Surrogate-model predictions (not simulated directly).

[ML-r2SCAN] Y3CoGa3 (space group C2/m, monoclinic): G = 44.8 GPa
[ML-HSE06] amorphous Ge60Al40 oxide (remark: a learned potential made the glass): predicted band gap (tail states included) = 4.73 eV
[ML-r2SCAN] Sc3InSi2Cl4O8 (space group Cm): CBM effective mass = 2.49 m_e
[ML-r2SCAN with HSE06's shift] non-crystalline Nb0.62Ta0.38O2.5 (remark: a learned potential made the glass; this method failed a lab check): predicted Tauc gap = 4.23 eV